Values estimated by a neural network for possibly hypothetical materials (not first-principles results)

ML-r2SCAN meta-GGA gives hexagonal SnSc₄GeN₂ [P6̄m2] an E_f of -1.41 eV per atom. ML-r2SCAN meta-GGA gives rhombohedral Ir₂Co₅Nb₂Ti₃Ba(101̄4) surface [R3̄] a work function Φ of 3.24 eV. ML-r²SCAN+U and HSE06 predicts that rhombohedral RuFeSr₂O₆ [R3] has an εs of 31.7. ML-r2SCAN meta-GGA predicts that an amorphous SiO₂–HfO₂ dielectric stack incorporating a layer of Mo–Ta–O with cation fractions of 75% Mo and 25% Ta (remark: a learned potential made the glass; this method failed a lab check; the HfO2 is largely crystalline) has a Vth change of -0.265 V. ML-r2SCAN meta-GGA gives tetragonal SeS₁₁(310) surface [I4₁/amd] a surface energy σ of 0.07 J/m². ML-r²SCAN+rVV10 gives triclinic C₈H₁₂Br₄Se [P1̄] a predicted bandgap energy of 2.56 eV. ML-r2SCAN meta-GGA gives monoclinic Ca₅Ge₂N₆(111̄) surface [C2/m] an ionization energy of 3.29 eV. ML-r²SCAN+rVV10 with HSE06 band edges gives Zn(0001) on CaTiO3(100) (orthorhombic perovskite structure) a φBn of 0.19 eV.